Output of a DFT surrogate for real and hypothetical materials (not simulated directly)

Calculations on a neutral F vacancy in Cs3PaF8 [C2/c] (F-rich) with ML-DFT (r2SCAN) yield an E$_{f}$ of 5.15 eV.
Calculations on a neutral O vacancy in TmV3O9 [C2/c] (O-rich) with ML-DFT (r2SCAN) yield an E$_{f}$ of 4.23 eV.
Calculations on a neutral S vacancy in Ba9LaNd2S12 [P-6] (S-rich) with ML-r2SCAN+rVV10 yield an E$_{f}$ of 5.31 eV.
Calculations on a neutral vacancy on the lithium sublattice in RbLiHfTe$_{3}$ [Cmcm, No. 63] (Li-rich) with ML-r2SCAN+rVV10 yield an E$_{f}$ of 1.90 eV.
Calculations on a neutral vacancy on the zinc sublattice in Zn$_{3}$Au$_{6}$Pt [P2$_{1}$/m, No. 11] (Zn-rich) with ML-DFT (r2SCAN) yield an E$_{f}$ of 0.77 eV.
With ML-DFT (r2SCAN), we obtain for a neutral O vacancy in K4Hf5O12 [P-3m1] (O-rich) an E$_{f}$ of 6.60 eV.
With ML-DFT (r2SCAN), we obtain for a neutral vacancy on the barium sublattice in Ba$_{2}$Mg$_{3}$Zn$_{2}$ [C2/m, No. 12] (Ba-rich) an E$_{f}$ of 1.69 eV.
Calculations on a neutral Ga vacancy in GaMoO4 [Cmcm] (Ga-rich) with ML-DFT (r2SCAN) yield an E$_{f}$ of 3.98 eV.
With ML-DFT (r2SCAN), we obtain for a neutral vacancy on the tungsten sublattice in Ti$_{2}$W$_{10}$Re$_{3}$Mn [R$\bar{3}$m, No. 166] (W-rich) an E$_{f}$ of 3.04 eV.
With ML-r2SCAN+rVV10, we obtain for a neutral vacancy on the platinum sublattice in NaPt$_{2}$Al [P4/mmm, No. 123] (Pt-rich) an E$_{f}$ of 1.84 eV.
With ML-DFT (r2SCAN), we obtain for a neutral vacancy on the carbon sublattice in GdZrC$_{2}$ [R$\bar{3}$m, No. 166] (C-rich) an E$_{f}$ of 0.01 eV.
With ML-r2SCAN+rVV10, we obtain for a neutral vacancy on the selenium sublattice in Ba$_{2}$GeSe$_{4}$ [P2$_{1}$/m, No. 11] (Se-rich) an E$_{f}$ of 1.60 eV.
Calculations on a neutral vacancy on the oxygen sublattice in SnBiO(AsO$_{4}$) [C2/m, No. 12] (O-rich) with ML-DFT (r2SCAN) yield an E$_{f}$ of 2.18 eV.
Calculations on a neutral vacancy on the strontium sublattice in SrLi$_{2}$Zn$_{3}$ [P6/mmm, No. 191] (Sr-rich) with ML-DFT (r2SCAN) yield an E$_{f}$ of 2.18 eV.
Calculations on a neutral vacancy on the magnesium sublattice in MgAg$_{14}$Sb [Amm2, No. 38] (Mg-rich) with ML-DFT (r2SCAN) yield an E$_{f}$ of 1.20 eV.
With ML-DFT (r2SCAN), we obtain for a neutral vacancy on the calcium sublattice in Ca$_{4}$Al$_{6}$O$_{12}$(SO$_{4}$) [I$\bar{4}$, No. 82] (Ca-rich) an E$_{f}$ of 11.05 eV.
With ML-r2SCAN+rVV10, we obtain for a neutral vacancy on the lithium sublattice in AgLiCdSiTe$_{4}$ [P1, No. 1] (Li-rich) an E$_{f}$ of 2.04 eV.
Calculations on a neutral vacancy on the oxygen sublattice in MnMo$_{2}$O$_{6}$ [P2$_{1}$/c, No. 14] (O-rich) with ML-DFT (r2SCAN) yield an E$_{f}$ of 4.09 eV.
Calculations on a neutral vacancy on the copper sublattice in UAg$_{2}$Cu$_{3}$ [P6/mmm, No. 191] (Cu-rich) with ML-DFT (r2SCAN) yield an E$_{f}$ of 0.99 eV.
Calculations on a neutral W vacancy in W8Te11S14 [P-3] (W-rich) with ML-r2SCAN+rVV10 yield an E$_{f}$ of 5.29 eV.
With ML-r2SCAN+rVV10, we obtain for a neutral vacancy on the cesium sublattice in Cs$_{9}$SbS$_{3}$ [Pm$\bar{3}$m, No. 221] (Cs-rich) an E$_{f}$ of 0.95 eV.
Calculations on a neutral Hf vacancy in Hf3NbN4 [I4/mmm] (Hf-rich) with ML-DFT (r2SCAN) yield an E$_{f}$ of 1.62 eV.
Calculations on a neutral Cu vacancy in MnCu3Te3 [P212121] (Cu-rich) with ML-DFT (r2SCAN) yield an E$_{f}$ of -0.18 eV.
With ML-DFT (r2SCAN), we obtain for a neutral Ta vacancy in Ta3Si2 [P4/mbm] (Ta-rich) an E$_{f}$ of 1.65 eV.
Calculations on a neutral vacancy on the selenium sublattice in ordered Ba$_{0.5}$Ca$_{0.5}$Se [P4/nmm, No. 129] (Se-rich) with ML-r2SCAN+rVV10 yield an E$_{f}$ of 4.81 eV.
Calculations on a neutral vacancy on the oxygen sublattice in AcTl$_{6}$PdO$_{7}$ [P$\bar{1}$, No. 2] (O-rich) with ML-DFT (r2SCAN) yield an E$_{f}$ of 1.83 eV.
With ML-r2SCAN+U, we obtain for a neutral Cu vacancy in CuNi2Mn3(PO4)6 [P1] (Cu-rich) an E$_{f}$ of 4.59 eV.
With ML-r2SCAN+rVV10, we obtain for a neutral Sb vacancy in Mn4Rh8SbTe3 [Pm-3m] (Sb-rich) an E$_{f}$ of 2.08 eV.
Calculations on a neutral Sr vacancy in Sr2PdBi2 [C2/m] (Sr-rich) with ML-DFT (r2SCAN) yield an E$_{f}$ of 2.92 eV.
With ML-DFT (r2SCAN), we obtain for a neutral vacancy on the selenium sublattice in CuSbSe [Pnma, No. 62] (Se-rich) an E$_{f}$ of 1.95 eV.
Calculations on a neutral vacancy on the indium sublattice in Sc$_{2}$In$_{2}$S [R$\bar{3}$m, No. 166] (In-rich) with ML-DFT (r2SCAN) yield an E$_{f}$ of 1.36 eV.
Calculations on a neutral vacancy on the molybdenum sublattice in In$_{2}$MoO$_{6}$ [P321, No. 150] (Mo-rich) with ML-DFT (r2SCAN) yield an E$_{f}$ of 13.95 eV.